# Approximate values from a learned model for real and hypothetical materials (not calculations)

* Ti (0001) bonded to Li3PO4 (110) (lithiophosphate structure): ML-r2SCAN+rVV10 with HSE06 band edges Schottky barrier Φ_n 3.23 eV
* Cu3Au(111) on LaScO3(001) (orthorhombic perovskite structure): ML-r2SCAN+rVV10 with HSE06 band edges Schottky barrier Φ_n 2.68 eV
* Ga (010) bonded to LaOBr (001) (matlockite structure): ML-r2SCAN+rVV10 with HSE06 band edges Schottky barrier Φ_n 1.90 eV
* Au (111) bonded to KCl (001) (rock salt structure): ML-r2SCAN+rVV10 with HSE06 band edges Schottky barrier Φ_n 3.75 eV
* W (110) bonded to PbWO4 (101) (scheelite structure): ML-r2SCAN+rVV10 with HSE06 band edges Schottky barrier Φ_n 1.60 eV
* Pt (111) bonded to C (110) (diamond structure): ML-r2SCAN+rVV10 with HSE06 band edges Schottky barrier Φ_n 3.98 eV
* Co (0001) bonded to BeAl2O4 (100) (olivine structure): ML-r2SCAN+rVV10 with HSE06 band edges Schottky barrier Φ_n 5.12 eV
* Ir (111) bonded to KMgF3 (110) (cubic perovskite structure): ML-r2SCAN+rVV10 with HSE06 band edges Schottky barrier Φ_n 4.09 eV
* Tl (0001) bonded to ZrSiO4 (101) (zircon structure): ML-r2SCAN+rVV10 with HSE06 band edges Schottky barrier Φ_n 2.65 eV
* Pd (001) bonded to TiO2 (001) (anatase structure): ML-r2SCAN+rVV10 with HSE06 band edges Schottky barrier Φ_n 0.64 eV
* Y(0001) on YAlO3(001) (orthorhombic perovskite structure): ML-r2SCAN+rVV10 with HSE06 band edges Schottky barrier Φ_n 2.50 eV
* Pb (001) bonded to Li2SiO3 (100) (lithium metasilicate structure): ML-r2SCAN+rVV10 with HSE06 band edges Schottky barrier Φ_n 3.68 eV
* Pt3Sn(111) on HfGeO4(001) (scheelite structure): ML-r2SCAN+rVV10 with HSE06 band edges Schottky barrier Φ_n 2.15 eV
* Al(111) on SnO2(101) (rutile structure): ML-r2SCAN+rVV10 with HSE06 band edges Schottky barrier Φ_n -0.38 eV
* Al(111) on SrO-ended SrTiO3(001) (cubic perovskite structure): ML-r2SCAN+rVV10 with HSE06 band edges Schottky barrier Φ_n 0.09 eV
* Pd(111) on NaCl(110) (rock salt structure): ML-r2SCAN+rVV10 with HSE06 band edges Schottky barrier Φ_n 3.08 eV
* Pd (111) bonded to NaTaO3 (120) (orthorhombic perovskite structure): ML-r2SCAN+rVV10 with HSE06 band edges Schottky barrier Φ_n 0.85 eV
* Ti (0001) bonded to BaWO4 (001) (scheelite structure): ML-r2SCAN+rVV10 with HSE06 band edges Schottky barrier Φ_n 1.32 eV
* Cr(110) on YTaO4(−111) (M′-fergusonite structure): ML-r2SCAN+rVV10 with HSE06 band edges Schottky barrier Φ_n 1.40 eV
* Ir (111) bonded to YOF (0001) (rhombohedral oxyfluoride structure): ML-r2SCAN+rVV10 with HSE06 band edges Schottky barrier Φ_n 4.00 eV
* Ni (001) bonded to CaTiO3 (100) (orthorhombic perovskite structure): ML-r2SCAN+rVV10 with HSE06 band edges Schottky barrier Φ_n 0.25 eV
* Co (0001) bonded to MgGa2O4 (001) (spinel structure): ML-r2SCAN+rVV10 with HSE06 band edges Schottky barrier Φ_n 1.63 eV
* Pd (001) bonded to MgWO4 (010) (wolframite structure): ML-r2SCAN+rVV10 with HSE06 band edges Schottky barrier Φ_n 1.27 eV
* Ba (110) bonded to BeAl2O4 (100) (olivine structure): ML-r2SCAN+rVV10 with HSE06 band edges Schottky barrier Φ_n 3.56 eV
* Na (110) bonded to BN (110) (zinc blende structure): ML-r2SCAN+rVV10 with HSE06 band edges Schottky barrier Φ_n 1.45 eV
* Cu(111) on BeO(10−10) (wurtzite structure): ML-r2SCAN+rVV10 with HSE06 band edges Schottky barrier Φ_n 5.34 eV
* Bi (0001) bonded to LiTaO3 (10−10) (lithium niobate structure): ML-r2SCAN+rVV10 with HSE06 band edges Schottky barrier Φ_n 1.58 eV
* Ca(001) on GaN(10−10) (wurtzite structure): ML-r2SCAN+rVV10 with HSE06 band edges Schottky barrier Φ_n 1.08 eV
* Cu3Au (111) bonded to TiO2 (110) (brookite structure): ML-r2SCAN+rVV10 with HSE06 band edges Schottky barrier Φ_n 0.43 eV
* Ir (001) bonded to LaInO3 (100) (orthorhombic perovskite structure): ML-r2SCAN+rVV10 with HSE06 band edges Schottky barrier Φ_n 1.76 eV
* Pt (001) bonded to LiTaO3 (10−10) (lithium niobate structure): ML-r2SCAN+rVV10 with HSE06 band edges Schottky barrier Φ_n 2.17 eV
* Re (0001) bonded to Sn-terminated CaSnO3 (010) (orthorhombic perovskite structure): ML-r2SCAN+rVV10 with HSE06 band edges Schottky barrier Φ_n 1.20 eV